Every entry in this file is a machine-learned estimate of what the listed functional would return, not a calculated or measured result. Some random noise has been added.

For a complex of an interstitial scandium atom and platinum at the zinc position (Sc<sub>i</sub>–Pt<sub>Zn</sub>) in B4 zinc oxide, we find the estimated HSE06 pair binding energy for neutral pair from neutral constituents (positive = bound) to be about 3.84 eV.
The entry for a single Nb interstitial at the boundary between SiGe (001) and a film of HfGe (remark: an idealized interface) records the estimated r2SCAN bulk-to-interface transfer energy (dopant energy at the best interface site minus that in the semiconductor) as -2.5 eV.
For the P_Sr–Cu_i center in antiferrodistortive STO, the binding energy of the complex (neutral pair from neutral constituents, isolated defects minus complex) expected from estimated HSE06 is about 2.91 eV.
Within estimated r2SCAN, the solute segregation energy (energy with the dopant at its preferred interface site less that with it in the semiconductor) for the TiPt₈/Si (110) interface with the Co interstitial (remark: an idealized interface) comes to about -2.1 eV.
For a vacancy of In next to P on In's site in bixbyite In2O3 (Ia-3), the association energy (positive if bound) for neutral pair from neutral constituents at the estimated HSE06 level of theory is 4.7 eV.
For reference, the estimated r2SCAN interface segregation energy (lowest-energy interface site minus semiconductor bulk site) for C on a host lattice site located at the Ge (110)/ZrSi₂ boundary (remark: an idealized interface) is -1.39 eV.
Note on the Au (111)/Nb-ended NbB₂ (0001) interface with a sheet density of 1.1e15 C atoms per cm² (remark: not checked against measurements): work of separation with estimated r2SCAN is 1.18 J/m^2.
Our estimated HSE06 estimate of the pairing energy (isolated defects minus complex) for neutral pair from neutral constituents for the Ni_{i}–Zr_{W} pair in 2H-WSe2 is 1.7 eV.
Next is B substituting for Ge at the Ge (110) face beneath a layer of Gd₃Si₅ (remark: an idealized interface), where estimated r2SCAN puts the dopant segregation energy at about -1.76 eV.
Result for a layer of Bi (0001) on a substrate of ThO₂ (111) with Cl at an areal density of 3.3 nm^-2 sandwiched between them (remark: this method failed a lab check: a work of adhesion's change between two substrates), estimated r²SCAN+rVV10 level, work of separation (relaxed, with the impurity staying on whichever surface gives the lower energy): 0.43 J/m^2.
For a system consisting of Zn occupying one Si site at the interface of Zr₅Si₃ on Si (111) (remark: an idealized interface), the estimated r2SCAN interfacial segregation energy is about -1.6 eV.
The estimated r2SCAN data give the work of separation (relaxed separated slabs minus the joined interface, per unit area, with the impurity on its preferred side) for the NiAl (110)/Ti₂N (110) boundary decorated with 4.8 H atoms per square nanometre (remark: not checked against measurements) as about 1.6 J/m^2.
This section concerns Rh (111) in contact with Pt-ended PtCoO₂ (0001) across an interface containing 4.2e14 atoms/cm² of Zr (remark: not checked against measurements), whose work of adhesion (energy per area to part the interface into relaxed surfaces, leaving the impurity where the energy is lower) in estimated r2SCAN is 3.9 J/m^2.
The estimated r²SCAN+rVV10 data give the work of separation (relaxed, with the impurity staying on whichever surface gives the lower energy) for Pd (111) on C-ended WC (0001) with a sheet density of 1.3e15 C atoms per cm² between them (remark: this method has passed no lab check, and failed one on pairs that react) as 3.3 J/m^2.
According to estimated r2SCAN, the relaxed work of separation (cost per unit area of detaching the film, with the impurity on the more favourable face) for 4H-structured SiC (112̄0) covered first with Mg at a coverage of 1.00 ML and then with Ga (010) (remark: not checked against measurements) equals 1.3 J/m^2.
Entry for a pair made of As replacing O and Te replacing O (AsO–TeO) in zircon-type HfSiO4: estimated HSE06 Eb (positive = bound) for neutral pair from neutral constituents = 1.0 eV.
